compound & symmetry & system & theory & remark & result \\
\hline
Al$_{3}$As$_{4}$In & P$\bar{4}$3m & C dopant on an As site (C$_{\mathrm{As}}$) & an ML model of the study of a defect (r2SCAN, against HSE06's band edges, with one trapped carrier's self-interaction removed) & further charges may be stable & defect's formation energy in mid-gap, under the growth that favours it 1.33 eV \\
Bi2Se2S & R-3m & S on Bi's site, in the growth that favours it most & ML-r2SCAN+rVV10 with HSE06 band edges & further charges may be stable & formation energy with Fermi level in mid gap 1.43 eV \\
aluminum antimonide & P6$_{3}$mc & vacancy on the Al sublattice (V$_{\mathrm{Al}}$), in the growth environment that most promotes this defect & ML-r2SCAN+rVV10 with HSE06 band edges & further charges may be stable & formation energy with Fermi level in mid gap 1.85 eV \\
Bi$_{2}$HfO$_{51}$Sn$_{7}$Ti$_{16}$ & P2$_{1}$ & interstitial O (O$_{\mathrm{i}}$), in the growth environment that most promotes this defect & ML-r2SCAN with HSE06 band edges & further charges may be stable & formation energy with Fermi level in mid gap 2.33 eV \\
BrO$_{4}$ThV & C2/m & Th antisite on the vanadium site (Th$_{\mathrm{V}}$), in the growth environment that most promotes this defect & ML-r2SCAN with HSE06 band edges & further charges may be stable & formation energy with Fermi level in mid gap 3.43 eV \\
bismuth oxide & Pccn & N dopant on an O site (N$_{\mathrm{O}}$), in the growth environment that most promotes this defect & ML-r2SCAN with HSE06 band edges & further charges may be stable & formation energy with Fermi level in mid gap 2.79 eV \\
AlPSZn & R3m & Zr dopant on an Al site (Zr$_{\mathrm{Al}}$) & an ML model of the study of a defect (r2SCAN, against HSE06's band edges, with one trapped carrier's self-interaction removed) & further charges may be stable & defect's formation energy in mid-gap, under the growth that favours it 2.02 eV \\
Ge$_{2}$Mn$_{4}$S$_{2}$Se$_{3}$Te & P1 & As dopant on a Te site (As$_{\mathrm{Te}}$), in the growth environment that most promotes this defect & ML-r2SCAN+rVV10 with HSE06 band edges & further charges may be stable & formation energy with Fermi level in mid gap 0.48 eV \\
Ga2Se5 & I4/m & O on Se's site, in the growth that favours it most & ML-r2SCAN+rVV10 with HSE06 band edges & further charges may be stable & formation energy with Fermi level in mid gap 1.17 eV \\
trilithium heptaphosphide & P2$_{1}$2$_{1}$2$_{1}$ & O dopant on a P site (O$_{\mathrm{P}}$), in the growth environment that most promotes this defect & ML-r2SCAN with HSE06 band edges & further charges may be stable & formation energy with Fermi level in mid gap 2.37 eV \\
O$_{15}$Pb$_{5}$Si$_{2}$Ti$_{3}$ & Pmm2 & vacancy on the O sublattice (V$_{\mathrm{O}}$), in the growth environment that most promotes this defect & ML-r2SCAN with HSE06 band edges & further charges may be stable & formation energy with Fermi level in mid gap 0.52 eV \\
magnesium silicon arsenide & C222 & vacancy on the Si sublattice (V$_{\mathrm{Si}}$), in the growth environment that most promotes this defect & ML-r2SCAN+rVV10 with HSE06 band edges & further charges may be stable & formation energy with Fermi level in mid gap 2.28 eV \\
CaMgTe$_{2}$ & Imm2 & Se dopant on a Te site (Se$_{\mathrm{Te}}$), in the growth environment that most promotes this defect & ML-r2SCAN+rVV10 with HSE06 band edges & further charges may be stable & formation energy with Fermi level in mid gap 0.21 eV \\
AlN$_{6}$Y$_{5}$ & C2/m & interstitial Y (Y$_{\mathrm{i}}$), in the growth environment that most promotes this defect & ML-r2SCAN with HSE06 band edges & further charges may be stable & formation energy with Fermi level in mid gap 3.15 eV \\
AgP$_{2}$S$_{6}$Y & P$\bar{3}$1c & vacancy on the S sublattice (V$_{\mathrm{S}}$), in the growth environment that most promotes this defect & ML-r2SCAN+rVV10 with HSE06 band edges & further charges may be stable & formation energy with Fermi level in mid gap 1.01 eV \\
B$_{2}$In$_{4}$S$_{9}$ & P$\bar{3}$c1 & S antisite on the B site (S$_{\mathrm{B}}$), in the growth environment that most promotes this defect & ML-r2SCAN with HSE06 band edges & further charges may be stable & formation energy with Fermi level in mid gap 1.96 eV \\